Rough figures, taken from calculations and perturbed at random.

Q: What is the approximate HSE06 + SOC electron injection barrier shift for As for Si in the film (site 11, with 5 Ti and 2 Si as neighbours) at a contact of amorphous Ti0.50Si0.50 on Si, sample 6? A: 0.07 eV.
This section concerns F migration by the vacancy mechanism in Al2O3 (C2/m, θ-phase, on O's site, paired with a vacancy of O, charge +3) (remark: The guest and the vacancy have formal charges of one sign, so they may repel, and be kept together only by the definition), whose migration barrier along [0 1 0] in approximate HSE06 is 2.03 eV.
In the approximate r2SCAN description of La on Zr's site next to Sr on Zr's site in monoclinic ZrO2 (P21/c), the complex binding energy ((La_Zr–Sr_Zr)′′′ formed from La_Zr′ + Sr_Zr′′, energy released on pairing) is -0.22 eV.
If approximate HSE06 + SOC is used for As for Si in plane 5 (site 2, with 4 Si as neighbours) at a contact of amorphous Hf0.50Si0.50 on Si, sample 2, the resulting electron injection barrier shift is -0.60 eV.
With the approximate dielectric-dependent hybrid + SOC functional, the conduction band offset ΔE_c (positive if lower in the first layer) for the interface of calcium zirconate with LaScxLu1−xO3 (x = 0.5) on a (001) CaZrO3 substrate (remark: this method failed a lab check: barrier for electrons) works out to 1.07 eV.
In the case of the ScNi2Ga/gallium nitride (000-1) interface (remark: this method failed its lab check), the p-type Schottky barrier from approximate r²SCAN with HSE06 band edges is 2.53 eV.
Our approximate HSE06 estimate of the migration energy (E_m) for three-dimensional transport for O-vacancy-assisted migration of O-site F in bixbyite In2O3 (charge state +1) (remark: r2SCAN's barrier changed by -0.48 eV from the smaller supercell to the larger, so it may not be converged in the cell's size; The final single points moved r2SCAN's barrier by +0.17 eV, so it depends on the k-points, or on which electronic state a run finds; At the lowest form or the saddle a carrier is only weakly bound, and spreads over much of the supercell) is about 1.3 eV.
The approximate HSE06 value of the complex binding energy (neutral defects, energy released on pairing) for the Cd-Mg pair (Cd_In–Mg_In) in InP (remark: the host may rearrange around Cd_In–Mg_In(0)) is about 0.2 eV.
